Rough figures, taken from calculations and perturbed at random.

The predicted lowest energy found relative to the nearest pair (charge 0, 4.52 Å apart) for Al on Si's site next to P on Si's site in diamond cubic Si (Fd-3m), using approximate r2SCAN, is 0.6 eV.
Next is a complex of a zirconium substitutional on gallium and a sulfur substitutional on oxygen (Zr_Ga–S_O) in monoclinic Ga2O3, where approximate HSE06 puts the metastable transition level below conduction band (+3/+2) at 2.63 eV.
Next is diffusion of the Ga_Ni-V_Ni complex in Ni (Fm-3m, #225, fcc), where approximate r2SCAN puts the vacancy formation energy at about 1.61 eV.
The work of separation obtained with approximate r2SCAN+rVV10 for cubic hafnium oxide (110) grown on orthorhombic Ge2ON2(110) is about 1.95 J/m².
In the approximate HSE06 description of Si on Y's site next to a vacancy of O in cubic Y2O3 (Ia-3), the metastable transition level below conduction band (-2/-3) is 1.1 eV.
Method: approximate r2SCAN; property: segregation energy (from the interior of Si); structure: Ga_Ge or Ga_Si at the Si0.75Ge0.25/Si(001) interface (sheet concentration of 0.84×10¹⁴ atoms/cm²) (remark: the alloy is an ordered stand-in); value: about -0.1 eV.
Our approximate HSE06 + spin-orbit coupling estimate of the segregation energy from the bulk for S for Si in plane 4 (site 1, with 4 Si as neighbours) at a contact of amorphous Ti0.50Si0.50 on Si, wide sample 9 is -0.6 eV.
The approximate HSE06 functional places the binding energy (positive if they attract) (In_Sn(0) + N_O(+4) → In_Sn–N_O(+4)) for a complex of a nitrogen substitutional on oxygen and an indium substitutional on tin (N_O–In_Sn) in rutile O2Sn (P42/mnm, #136) (remark: In_Sn–N_O(+4) may not be converged; N_O(+4) may not be converged; the host may rearrange around N_O(+4)) at about 3.40 eV.
In the case of a complex of a hydrogen interstitial and an aluminum substitutional on silicon (H_i–Al_Si) in zircon (O4SiZr), the transition level below conduction band (+1/0) from approximate HSE06 is about 5.73 eV.
